# Surrogate-model predictions for real and hypothetical materials (not first-principles results)

We ran ML-hybrid DFT (HSE06) on Li₂IBr·2H₂O (Pmm2) and found that its predicted VBM–CBM gap is 5.23 eV.
When ZnAlAsTe (R3m) is calculated with ML-hybrid DFT (HSE06), the predicted VBM–CBM gap is 2.12 eV.
We ran ML-hybrid DFT (HSE06) on CaSmMgAsO₆ (P4₂/mmc) (remark: 4f levels left out) and found that its predicted VBM–CBM gap is 5.26 eV.
We ran ML-G0W0 with spin-orbit coupling on Th₂Se₅ (Pbcn) and found that its predicted VBM–CBM gap is 1.32 eV.